Learned estimates of DFT results for materials that may not exist.

With ML-r2SCAN+U, we obtain for monoclinic MnFeSO$_{6}$ [C2] (temp. 300 K) a κ$_{ph}$ ∥ c of 5 W m-1 K-1.
Calculations on B2TeSe2 [P-1] with ML-r2SCAN+rVV10 yield a cohesive energy per atom of 4.2 eV per atom.
With ML-r2SCAN meta-GGA, we obtain for tetragonal Au$_{6}$Al [P4/nbm] a product of resistivity and electron mean free path along the most favourable axis of 13 ×10⁻¹⁶ Ω m².
With ML-r2SCAN meta-GGA, we obtain for Ta2Fe3Sn [P63/mmc] a real relative permittivity (n² − k²) at 633 nm of 1.